Estimates, from a fitted model

Columns: ML-estimated coefficient of linear thermal expansion [10⁻⁶/K]; ML-estimated thermal conductivity κ [W/(m K)]; ML-estimated Debye temperature Θ_D [K]
C0.204Fe1.84N0.636Ni0.16 is 14 5.1 430
Fe2S0.0636N0.5724O0.204 is 14 5.1 400
Ba4CuH10 is 17 1.83 270
Ga2S is 18 8.7 300
Ba3Ge2K2O8 is 16 1.52 300
EuH7Nb (No. 1) is 18 3.73 340
Hf0.64Ta0.36C0.94 (No. 225) is 7.2 32.5 560
Ba3NaNb4O16V is 11 1.11 390
Sr4Ho3YO10 is 10 1.39 400
Si0.103Ge0.927Se is 14 1.21 220
O7P2RbSc is 8 2.62 470
I3N is 40 1.11 100
AsTl is 7.9 3.90 170
OP2 is 16 13.3 310
Al6As is 15 32.5 410
Fe6O12Si is 8.0 5.5 550
lead tetrabromide is 32 0.55 100
Co2O5Si (No. 15) is 9 7.6 560
Si6Yb is 7.9 13.6 440
Br4Cl4GeZr is 28 0.76 140
Co2I2O7 is 18 1.78 300
Al1.99Co0.01SiO5 is 7.7 8.9 850
B3O10Sr4Y is 10 1.60 430
Tl1.92Hg0.08Pd is 22 19.7 150